Throughout this document, values are a machine-learned model's estimates of what the named functional would produce, not calculations or measurements. Some random noise has been added.

At the ML-HSE06 hybrid DFT level, the association energy for neutral defects (> 0 is attractive) for interstitial Ti next to interstitial Zn in diamond-cubic Ge (Fd-3m) is 1.31 eV.
This section concerns tin at a site normally held by Si located at the SiGe(001)/Cr boundary (remark: an idealized interface), whose solute segregation energy (energy with the dopant at its preferred interface site less that with it in the semiconductor) in ML-r2SCAN meta-GGA is -0.22 eV.
With ML-r2SCAN meta-GGA, the relaxed separation energy per unit area for W(110)/rock salt-structured TiC(001) with 8.3e14 sulfur atoms per square centimetre between film and substrate (remark: not checked against measurements) is 0.3 J/m2.
System: amorphous Sc0.6La0.4O1.5 on Si(001) with the lithium interstitial at the interface (remark: an idealized interface; a learned potential made the glass); functional: ML-r2SCAN meta-GGA; segregation energy (final minus initial energy as the dopant leaves the semiconductor interior for the best interface site): about -2.10 eV.
Entry for the silver–copper complex ($\mathrm{Ag_{i}}$–$\mathrm{Cu_{Ge}}$) in Ge: ML-HSE06 hybrid DFT pair binding energy (neutral defects, energy released on pairing) = 1.30 eV.
If you need the separation energy per unit area (after relaxation, impurity kept on the side that minimizes the energy) for the interface between W(110) and N-terminated TaN(10-12) (tungsten carbide type) containing boron at 1/3 monolayer coverage (remark: this method has passed no lab check, and failed one on pairs that react), ML-r2SCAN+rVV10 gives 3.69 J/m2.
With the ML-HSE06 hybrid DFT functional, the full dissociation energy (cost of separating the cluster into a vacancy and individual dopants, all neutral) for a vacancy whose nearest neighbours include two Se in diamond cubic Si (Fd-3m, #227) works out to 5.8 eV.
In ML-r2SCAN meta-GGA, the best-site segregation energy associated with an interface between PtGe2 and Si(110) containing interstitial niobium (remark: an idealized interface) is -2.4 eV.
Method: ML-r2SCAN meta-GGA; property: dopant segregation energy (positive if the dopant prefers the semiconductor interior to every interface site); structure: the Mo_i defect at an interface site in the La5Si3/Si(001) stack (remark: an idealized interface); value: -1.66 eV.
This section concerns a vacancy of Ge next to Ta on Ge's site in zinc-blende SiGe (F-43m, an ordered alloy), whose pairing energy (neutral pair from neutral constituents, energy released on pairing) in ML-HSE06 hybrid DFT is 2.84 eV.
[ML-HSE06 hybrid DFT] The full dissociation energy (cost of separating the cluster into a vacancy and individual dopants, all neutral) for the N3BiV cluster in Ge is about 6.90 eV.
The segregation energy (final minus initial energy as the dopant leaves the semiconductor interior for the best interface site) that ML-r2SCAN meta-GGA assigns to the ruthenium interstitial at the interface of TaB2 on SiGe(110) (remark: an idealized interface) is -1.8 eV.
The ML-HSE06 hybrid DFT incremental binding energy (separate cluster and interstitial minus the combined complex, all neutral) for diamond-cubic Ge containing the titanium interstitial attached to the Se2V complex is 2.2 eV.
The table lists the ML-r2SCAN meta-GGA relaxed separation energy per unit area for Rh(001)/monazite-structured LaPO4(010) with 3.5 atoms of sulfur per square nanometre between film and substrate (remark: not checked against measurements) as 0.2 J/m2.
For a vacancy of Sr next to Cl on O's site in tetragonal SrTiO3 (I4/mcm), the binding energy (positive if they attract) (between neutral defects) at the ML-HSE06 hybrid DFT level of theory is 3.89 eV.
Modelling one sodium atom in an interstitial position at an interface site in the NbCr2/Si(111) stack (remark: an idealized interface) with ML-r2SCAN meta-GGA, one finds that the energy of segregation (dopant at the optimal interface site minus dopant in the semiconductor) is about -1.5 eV.
If you need the relaxed work of separation (cost per unit area of detaching the film, with the impurity on the more favourable face) for RuAl(110) bonded to Al2O3(100) (β-gallia type) with aluminum at an areal density of 3.1 nm^-2 in between (remark: not checked against measurements), ML-r2SCAN meta-GGA gives 0.5 J/m2.
